Machine-learning estimates, not calculations

formula & method & remark & ideal work of separation [J/m^2] \\
\hline
orthorhombic Sb2S3 (100) with a tetragonal Pt2Si (112) overlayer & estimated r2SCAN+rVV10 & this method failed a lab check: work of separation & 0.87 \\
α-GaGeTe (0001) with a monoclinic As2Te3 (001) overlayer & estimated r2SCAN+rVV10 & - & 0.25 \\
tetragonal FeNi (101) with a tetragonal Mo2N (101) overlayer & estimated r2SCAN+rVV10 & - & 4.56 \\
face-centered cubic Rh (100) with an orthorhombic TiSi (210) overlayer & estimated r2SCAN+rVV10 & - & 4.83 \\
anti-K2NiF4-type Ca4P2O (001) with a trirutile MgSb2O6 (100) overlayer & estimated r2SCAN+rVV10 & - & 1.38 \\
hexagonal BeO (10-10) with a cubic BP (110) overlayer & estimated r2SCAN+rVV10 & - & 0.91 \\
Fm-3m Ag(100) on I-43m Li3NbO4(100) & estimated r2SCAN+rVV10 & this method failed a lab check: work of separation & 0.77 \\
Fm-3m Rh(110) on P213 PdGa(100) & estimated r2SCAN+rVV10 & - & 3.53 \\
Fm-3m PbS(100) on P21/c ZrO2(110) & estimated r2SCAN+rVV10 & - & 0.88 \\
L12 Ni3Si (100) with a face-centered cubic Pt (100) overlayer & estimated r2SCAN+rVV10 & - & 5.03 \\
P63/mmc Ti(10-11) on Pna21 CdP2(100) & estimated r2SCAN+rVV10 & this method failed a lab check: work of separation & 2.54 \\
Hf (0001)/β-gallia-structured Ga2O3 (010) & estimated r2SCAN+rVV10 & this method failed a lab check: a work of adhesion's change between two substrates & 4.26 \\
trigonal Mg3Sb2 (0001) with a C54 RuAl2 (001) overlayer & estimated r2SCAN+rVV10 & - & 1.51 \\
chalcopyrite AgAlTe2 (110) with a cubic TaN (100) overlayer & estimated r2SCAN+rVV10 & this method failed a lab check: work of separation & 1.02 \\
P21/m HfTe3(001) on P21 HfZrO4(001) [ferroelectric hafnia (100)] & estimated r2SCAN+rVV10 & this method failed a lab check: work of separation & 0.34 \\
anti-K2NiF4-type Ca4Bi2O (001) with a cubic ScAl3 (100) overlayer & estimated r2SCAN+rVV10 & this method failed a lab check: work of separation & 0.9 \\